Learned estimates of DFT results for known or invented materials (not first-principles results):

According to ML-r2SCAN+rVV10, bilayer Nb3RhTe8 (remark: this method failed a lab check) has a work of separation W_sep of 0.373 J/m^2. At the ML-r2SCAN+rVV10 level, FrCsSCl4F2 (space group P1) shows a m_e* of 2.8 m₀. At the ML-r2SCAN+rVV10 level, orthorhombic Fe3Al2Si4 (010)/Td-TaIrTe4 (001) (remark: this method failed a lab check) shows a W_sep of 1.20 J/m^2. According to ML-r2SCAN meta-GGA, SrNiCuP2 (space group I-4m2) has a modulus of elasticity in shear of 54 GPa. At the ML-r2SCAN+rVV10 level, an isolated Al impurity in Bi (space group R-3m) shows a heat of solution with respect to the pure elemental solute of 0.83 eV. According to ML-r2SCAN+rVV10, 1L SnO contacted by RhTe2 has a work of adhesion W_adh for rigid separation of 0.33 J/m^2. At the ML-HSE06 hybrid DFT level, CoFe4In3O12 (space group P63/mmc) shows an optical permittivity ε_opt of 5.07. At the ML-r2SCAN+U level, TmWO4 (space group C2/c) shows a modulus of elasticity in shear of 85 GPa. According to ML-r2SCAN with HSE06 band edges, NbB2 on H-terminated diamond(110) (remark: this method failed a lab check) has a Schottky barrier Φ_n of 4.91 eV. According to ML-r2SCAN+rVV10 with HSE06 band edges, 1L h-BN contacted by Ta (100) (remark: this method failed a lab check) has a Schottky barrier Φ_n of 1.68 eV. At the ML-r2SCAN meta-GGA level, Ca8Mg2Ag (space group P4/nmm) shows an estimated band-gap energy of 0.00 eV. At the ML-r2SCAN meta-GGA level, Sr4Mg4AgPt5Au (space group Pmm2) shows an enthalpy of formation of -0.77 eV atom⁻¹. According to ML-DD-RSH-CAM, antisite sodium on the nitrogen sublattice in KNa3(N3)4 (space group P422) (remark: further charges may be stable) has an acceptor ionization energy (0/-1) of 4.86 eV. According to ML-r2SCAN, quasi-harmonic to first order, B21O24P5 (space group P312) has a mean linear thermal expansion coefficient at 300 K from r2SCAN of 3.3 ppm/K. At the ML-r2SCAN+rVV10 with HSE06 band edges level, cubic NaBr (100) on top of tetragonal KAgO (101) shows a barrier height for holes going from the film to the substrate of -1.84 eV. At the ML-r2SCAN with hybrid band edges level, amorphous Zr0.7Sr0.3O1.24N0.31 on SiGe (remark: a learned potential made the glass; this method failed a lab check) shows a conduction band offset (insulator relative to the semiconductor) of 1.55 eV. At the ML-RPBE level, the (001) surface of SmMgSn (space group I4/mmm) shows a RPBE adsorption energy of CO of -0.54 eV. At the ML-r2SCAN with HSE06 band edges level, antisite osmium on the cesium sublattice in Cs2Rb3OsO6 (space group C2/m) (remark: further charges may be stable) shows a charge-state transition level (+1/0) referenced to the VBM of 1.06 eV. According to ML-r2SCAN meta-GGA, the interface between Ti5Ge3 and AlGaN2 (10-10) has an interfacial energy γ of 0.80 J/m^2. At the ML-r2SCAN meta-GGA level, a neutral oxygen vacancy defect in Ba2LaBiO6 (space group I4/m) (O-rich conditions) shows an E_form of 2.65 eV. At the ML-r2SCAN meta-GGA level, LaPt2Zn9 (space group I41/amd) shows an estimated band-gap energy of 0.00 eV. According to ML-r2SCAN meta-GGA, Zn2O(SO4) (space group C2/m) has a m_e* of 0.45 m₀. According to ML-r2SCAN meta-GGA, Sr3P2O8 (space group R-3m) has an average linear thermal expansion coefficient at 300 K of 15.4 ppm/K. At the ML-r2SCAN+U level, Sr6Mn2NiB4O15 (space group Pbca) shows a modulus of elasticity in shear of 51 GPa.